Estimates for ideal, clean interfaces

1. B-ended TaB2(0001) with a Rh(111) overlayer: ML-r2SCAN+rVV10 (remark: this method has passed no lab check, and failed one on pairs that react) ideal work of separation 4.6 J/m^2
2. TbZn(111) [Pm-3m] on a ZrS(001) [P4/nmm] substrate: ML-r2SCAN+rVV10 ideal work of separation 1.8 J/m^2
3. La(001) on Ti-ended Ti2SnC(0001) (211 MAX structure): ML-r2SCAN+rVV10 (remark: this method has passed no lab check, and failed one on pairs that react) ideal work of separation 2.5 J/m^2
4. ThNi2(10-10) [P6/mmm] on a PdAs2(111) [Pa-3] substrate: ML-r2SCAN+rVV10 ideal work of separation 3.7 J/m^2
5. TaB(010) [Cmcm] on a Ti5Al2C3(0001) [R-3m] substrate: ML-r2SCAN+rVV10 ideal work of separation 5.4 J/m^2
6. HfRu(100) [Pm-3m] on a CdSe(10-10) [P63mc] substrate: ML-r2SCAN+rVV10 (remark: this method failed a lab check: work of separation) ideal work of separation 1.9 J/m^2
7. Fm-3m CoSi2(111) on I4/mmm VNi3(101): ML-r2SCAN+rVV10 ideal work of separation 5 J/m^2
8. TaTe2(20-1) [C2/m] on a CdTe(110) [F-43m] substrate: ML-r2SCAN+rVV10 (remark: this method failed a lab check: work of separation) ideal work of separation 0.2 J/m^2